Machine-learning estimates (not calculations):

crystal	functional	remark	dielectric constant κ (static)
Ti0.32Zr0.28La0.23Al0.17O1.8 glass	ML-DFT (r2SCAN)	a learned potential made the glass	22.1
B0.7Te0.3O1.65 glass	ML-DFT (r2SCAN)	a learned potential made the glass	8.4
SiLaOxNy glass (Si:La = 94:6, O:N = 72:28)	ML-DFT (r2SCAN)	a learned potential made the glass	6.21
amorphous Si39Ga35Mg26 oxide	ML-DFT (r2SCAN)	a learned potential made the glass	7.7
amorphous Si63Mg37 oxynitride with 69% N	ML-DFT (r2SCAN)	a learned potential made the glass	9.4
amorphous Sn56Ti27Zn17 oxide	ML-DFT (r2SCAN)	a learned potential made the glass	17.1
AlLaBCaOxNy glass (Al:La:B:Ca = 51:22:18:9, O:N = 83:17)	ML-DFT (r2SCAN)	a learned potential made the glass	12.4
Hf0.69Ta0.26Si0.05O2.13 glass	ML-DFT (r2SCAN)	a learned potential made the glass	17.9
Ta0.58Y0.42O2.08 glass	ML-DFT (r2SCAN)	a learned potential made the glass	19.1
amorphous La58Ti37Si5 oxide	ML-DFT (r2SCAN)	a learned potential made the glass	23.2
amorphous Mo73La17Au10 oxynitride with 5% N	ML-DFT (r2SCAN)	a learned potential made the glass	14.7
Ta0.64Ti0.22Nb0.14O2.39 glass	ML-DFT (r2SCAN)	a learned potential made the glass	21.6